Machine-learning estimates, not calculations

According to ML-r2SCAN+rVV10, Pm-3m VRh3(100) on P-421c Pd4Se(110) has an ideal work of separation (W_sep) of 4.63 J/m2.
At the ML-r2SCAN+rVV10 level, Pt2Si3(0001) deposited on zinc oxide (0001)A (remark: this method failed a lab check: work of separation) shows an ideal work of separation (W_sep) of 3.57 J/m2.
At the ML-r2SCAN+rVV10 level, TiTc(110) deposited on Si2CN4(100) (remark: this method failed a lab check: work of separation) shows an ideal work of separation (W_sep) of 2.54 J/m2.
At the ML-r2SCAN+rVV10 level, CoPt(101) deposited on RbHgF3(100) (remark: this method failed a lab check: work of separation) shows an ideal work of separation (W_sep) of 1.58 J/m2.
According to ML-r2SCAN+rVV10, CaAg(111) deposited on pentatitanium trisilicide (10-10) has an ideal work of separation (W_sep) of 2 J/m2.
At the ML-r2SCAN+rVV10 level, hexagonal molybdenum disulfide (0001) deposited on rubidium selenide (111) shows an ideal work of separation (W_sep) of 0.26 J/m2.
According to ML-r2SCAN+rVV10, Pt2Si3(0001) deposited on lanthanum oxyfluoride (101) (remark: this method failed a lab check: work of separation) has an ideal work of separation (W_sep) of 1.52 J/m2.
According to ML-r2SCAN+rVV10, I4/mcm Ir3Si(110) on R-3 SbI3(01-12) (remark: this method failed a lab check: work of separation) has an ideal work of separation (W_sep) of 2.21 J/m2.
At the ML-r2SCAN+rVV10 level, nickel germanide (011) deposited on tantalum(100) shows an ideal work of separation (W_sep) of 3.97 J/m2.
According to ML-r2SCAN+rVV10, AlB2-type yttrium disilicide (10-10) deposited on lanthanum copper oxysulfide (102) (remark: this method failed a lab check: work of separation) has an ideal work of separation (W_sep) of 1.4 J/m2.
According to ML-r2SCAN+rVV10, dimolybdenum carbide (010) deposited on niobium(110) has an ideal work of separation (W_sep) of 4.89 J/m2.
At the ML-r2SCAN+rVV10 level, Fm-3m Au(111) on Fm-3m Co2MnSi(111) shows an ideal work of separation (W_sep) of 3.17 J/m2.
At the ML-r2SCAN+rVV10 level, rubidium hexachlorostannate (100) deposited on ferroelectric orthorhombic zirconia(100) shows an ideal work of separation (W_sep) of 0.33 J/m2.
At the ML-r2SCAN+rVV10 level, LuPd(110) deposited on silicon(111) (remark: this method failed a lab check: work of separation) shows an ideal work of separation (W_sep) of 3.14 J/m2.
At the ML-r2SCAN+rVV10 level, scandium trialuminide (100) deposited on AuZn(110) shows an ideal work of separation (W_sep) of 2.48 J/m2.
According to ML-r2SCAN+rVV10, La2BiO2(101) deposited on aluminum phosphide (100) (remark: this method failed a lab check: work of separation) has an ideal work of separation (W_sep) of 1.52 J/m2.
According to ML-r2SCAN+rVV10, Pmc21 ScAlN2(010) [wurtzite (10-10)] on Fm-3m CdF2(111) has an ideal work of separation (W_sep) of 1.78 J/m2.
According to ML-r2SCAN+rVV10, vanadium aluminum carbide (0001) deposited on Ir3Ge7(110) has an ideal work of separation (W_sep) of 4.13 J/m2.
At the ML-r2SCAN+rVV10 level, NbPd3(112) deposited on tin disulfide (0001) (remark: this method failed a lab check: work of separation) shows an ideal work of separation (W_sep) of 1.78 J/m2.
At the ML-r2SCAN+rVV10 level, TmAu(100) deposited on Li2CeP2(0001) (remark: this method failed a lab check: work of separation) shows an ideal work of separation (W_sep) of 1.6 J/m2.
According to ML-r2SCAN+rVV10, lanthanum oxyfluoride (100) deposited on magnesium orthogermanate (110) has an ideal work of separation (W_sep) of 1.63 J/m2.
According to ML-r2SCAN+rVV10, Ti3AlC(111) deposited on cadmium(0001) has an ideal work of separation (W_sep) of 2.44 J/m2.
At the ML-r2SCAN+rVV10 level, titanium disilicide (021) [Cmcm] deposited on terbium(10-10) shows an ideal work of separation (W_sep) of 3.22 J/m2.
According to ML-r2SCAN+rVV10, R-3m KLuS2(10-11) on C2/m As2Te3(001) has an ideal work of separation (W_sep) of 0.45 J/m2.